About these data: all values are estimated by a machine-learned model of the named method and are neither calculated nor measured. Some random noise has been added.

ML-estimated r2SCAN interface segregation energy (lowest-energy interface site minus semiconductor bulk site) for a single B interstitial at the interface between Ca5Si3 and Ge(111) (remark: an idealized interface): -3.07 eV.
In the ML-estimated HSE06 description of a pair of adjacent defects in SiGe (F-43m) comprising the N_Ge substitutional defect and Cu substituting for Si, the binding energy (neutral pair relative to its separate neutral parts, positive if bound) is 2.20 eV.
ML-estimated HSE06 predicts the defect-pair binding energy (all species neutral, positive for attraction) for germanium containing the La-on-Ge substitution and F on a host lattice site as nearest neighbours to be about 3.4 eV.
With ML-estimated r2SCAN, the segregation energy (negative when the best interface site is more stable than a site inside the semiconductor) for the Ag interstitial where Ti meets Si(110) (remark: an idealized interface) is -2.6 eV.
The binding energy (drop in energy from two distant neutral defects to one neutral pair) that ML-estimated HSE06 assigns to the nearest-neighbour pair of the Au_Al substitutional defect and C substituting for O in α-Al2O3 is 2.2 eV.
When the Ni-on-Si substitution adjacent to a substitutional Na atom in Si is treated with ML-estimated HSE06, the association energy (energy released on pairing, with all species neutral) is 1.7 eV.
Within ML-estimated HSE06, the defect binding energy (pair and separate parts all uncharged, positive means bound) for a single Nb interstitial and an extra Al atom between lattice sites side by side in ZnS (F-43m) comes to about 2.2 eV.
The value we adopt for the ML-estimated r2SCAN work of separation (relaxed, with the impurity staying on whichever surface gives the lower energy) of B-ended rhenium diboride-type ReB2(0001) coated with Pt(111), with H at a coverage of 0.43 ML at the boundary (remark: not checked against measurements) is about 2.4 J/m².
Method: ML-estimated r2SCAN+rVV10; property: relaxed film-substrate work of separation; structure: Ag(001) on Mo2C(111) (ζ-Fe2N structure) with 4.1 atoms of B per square nanometre trapped beneath the film (remark: this method has passed no lab check, and failed one on pairs that react); value: about 2.3 J/m2.
Our ML-estimated HSE06 estimate of the neutral-pair binding energy for the nearest-neighbour pair of substitutional Te on the O site and an interstitial Ag atom in La2O3 is 0.45 eV.
Turning to interstitial Pd at an interface site in the VRh/Si(001) stack (remark: an idealized interface), the ML-estimated r2SCAN bulk-to-interface transfer energy (dopant energy at the best interface site minus that in the semiconductor) amounts to -1.5 eV.
Checked the ML-estimated HSE06 total binding energy (fully separated minus clustered, neutral charge states throughout) for a vacancy with two Al and one In on neighbouring lattice sites in silicon and got 4.1 eV.
For germanium containing a single Ag interstitial attached to a dopant-vacancy complex of composition C3V, the ML-estimated HSE06 capture energy (drop in energy on adding one neutral interstitial to the neutral cluster) is 4.1 eV.
In ML-estimated r2SCAN, the segregation energy per atom (most stable interface position minus a position inside the semiconductor) associated with a substitutional Ga atom where Pt3Pb meets Si(001) (remark: an idealized interface) is -0.7 eV.
Applied to one Cl atom in an interstitial position in the interfacial region of Hf2Cu/Si(110) (remark: an idealized interface), ML-estimated r2SCAN gives the interface segregation energy (lowest-energy interface site minus semiconductor bulk site) as -3.4 eV.
The ML-estimated HSE06 data give the binding energy (cost of moving the two defects far apart, all species neutral) for the first-neighbour pair formed by a single Hf interstitial and one Ag atom in an interstitial position in monoclinic HfO2 as -0.6 eV.
Turning to the Ag(111)-on-orthorhombic perovskite-type LaInO3(010) interface carrying O at a dose of 8.4e14 cm^-2 (remark: not checked against measurements), the ML-estimated r2SCAN relaxed interfacial work of separation amounts to 1.3 J/m2.
Within the ML-estimated r2SCAN approximation, the segregation energy per atom (most stable interface position minus a position inside the semiconductor) for La5Si3 (relaxed from COD 1531377) on Ge(111) with P substituting for Ge at the interface (remark: an idealized interface) takes the value -1.30 eV.
